Machine-learning estimates, not calculations

Formula & Method & Remark & Work of separation [J/m²] \\
\hline
Fm-3m Ir(100) on Pm-3m HfRu(100) & surrogate r²SCAN+rVV10 & - & 6.4 \\
ThOSe (001) (P4/nmm)/SnTe (100) (Fm$\bar{3}$m) & surrogate r²SCAN+rVV10 & - & 0.32 \\
Sn (110) (I4$_1$/amd)/MoC (11$\bar{2}$0) (P$\bar{6}$m2) & surrogate r²SCAN+rVV10 & - & 2.32 \\
Ti$_3$AlC$_2$ (0001) (P6$_3$/mmc)/Sm (0001) (P6$_3$/mmc) & surrogate r²SCAN+rVV10 & - & 2.91 \\
CuGaS$_2$ (110) (I$\bar{4}$2d)/ScAl$_3$C$_3$ (10$\bar{1}$2) (P6$_3$/mmc) & surrogate r²SCAN+rVV10 & - & 1.59 \\
C2/c Pd5B2(100) on Pnma NiSi(001) & surrogate r²SCAN+rVV10 & - & 3.71 \\
Ti$_3$O (10$\bar{1}$1) (P$\bar{3}$1c)/Nb (110) (Im$\bar{3}$m) & surrogate r²SCAN+rVV10 & - & 3.82 \\
Ra (100) (Im$\bar{3}$m)/AlGaN$_2$ (100) (Pmc2$_1$) [wurtzite (11-20)] & surrogate r²SCAN+rVV10 & this method failed a lab check: work of separation & 1.27 \\
SmRh (110) (Pm$\bar{3}$m)/YbSi$_2$ (10$\bar{1}$1) (P6/mmm) & surrogate r²SCAN+rVV10 & - & 2.36 \\
Pt(111) on PtSi(011) (MnP structure) & surrogate r²SCAN+rVV10 & this method has passed no lab check, and failed one on pairs that react & 3.56 \\
AuSn (10$\bar{1}$0) (P6$_3$/mmc)/Ni (100) (Fm$\bar{3}$m) & surrogate r²SCAN+rVV10 & - & 2.73 \\
Cu$_2$SnTe$_3$ (101) (Imm2)/TlBiS$_2$ (0001) (R$\bar{3}$m) & surrogate r²SCAN+rVV10 & this method failed a lab check: work of separation & 0.33 \\
ZnGa$_2$S$_4$ (100) (I$\bar{4}$)/Ca$_4$Bi$_2$O (001) (I4/mmm) & surrogate r²SCAN+rVV10 & - & 0.44 \\
ErAs (100) (Fm$\bar{3}$m)/TaGe$_2$ (10$\bar{1}$0) (P6$_2$22) & surrogate r²SCAN+rVV10 & - & 1.8 \\
Nb (100) (Im$\bar{3}$m)/Ru (10$\bar{1}$0) (P6$_3$/mmc) & surrogate r²SCAN+rVV10 & - & 5.23 \\
Ti$_6$O (10$\bar{1}$0) (P$\bar{3}$1c)/MoO$_2$ (001) (P4$_2$/mnm) & surrogate r²SCAN+rVV10 & - & 4.73 \\
Ti$_4$O$_5$ (101) (I4/m)/Au (111) (Fm$\bar{3}$m) & surrogate r²SCAN+rVV10 & - & 2.96 \\
Cmcm InPO4(011) on P4/nmm SmSF(001) & surrogate r²SCAN+rVV10 & - & 0.82 \\
Hf$_3$Te$_2$ (001) (I4/mmm)/InAs (110) (F$\bar{4}$3m) & surrogate r²SCAN+rVV10 & this method failed a lab check: work of separation & 0.31 \\
HfGe$_2$ (010) (Cmcm)/NdPdBi (110) (F$\bar{4}$3m) & surrogate r²SCAN+rVV10 & this method failed a lab check: work of separation & 1.96 \\
CoGa$_3$ (111) (P4$_2$/mnm)/Mo (111) (Im$\bar{3}$m) & surrogate r²SCAN+rVV10 & - & 3.86 \\
P4/mmm CoPt(100) on Imm2 Cu2SnTe3(101) & surrogate r²SCAN+rVV10 & - & 2.61 \\
Fm-3m PbS(100) on P42/mnm MgF2(110) & surrogate r²SCAN+rVV10 & - & 0.39 \\
Fm-3m Cu(110) on Pnnm Zr2Se(010) & surrogate r²SCAN+rVV10 & - & 2.82 \\
RbLuO$_2$ (0001) (R$\bar{3}$m)/Li$_2$Te (111) (Fm$\bar{3}$m) & surrogate r²SCAN+rVV10 & - & 0.19 \\
Zr$_2$Ni (110) (I4/mcm)/OsSb$_2$ (110) (Pnnm) & surrogate r²SCAN+rVV10 & this method failed a lab check: work of separation & 3.16 \\
Mo$_2$GaC (0001) (P6$_3$/mmc)/PdTe$_2$ (0001) (P$\bar{3}$m1) & surrogate r²SCAN+rVV10 & - & 2.81 \\
ZrTe (10$\bar{1}$0) (P$\bar{6}$m2)/SnTe (110) (Fm$\bar{3}$m) & surrogate r²SCAN+rVV10 & this method failed a lab check: work of separation & 0.39 \\
TiS$_3$ (10$\bar{1}$) (P2$_1$/m)/CuInO$_2$ (11$\bar{2}$0) (R$\bar{3}$m) & surrogate r²SCAN+rVV10 & - & 0.66 \\
MgTiO$_3$ (10$\bar{1}$4) (R$\bar{3}$)/NiSi$_3$P$_4$ (102) (I$\bar{4}$2m) & surrogate r²SCAN+rVV10 & - & 0.97 \\
Ir (111)/WSi$_2$ (101) & surrogate r²SCAN+rVV10 & this method has passed no lab check, and failed one on pairs that react & 4.45 \\
Mo (100) (Im$\bar{3}$m)/TiO (20$\bar{1}$) (C2/m) & surrogate r²SCAN+rVV10 & - & 3.02 \\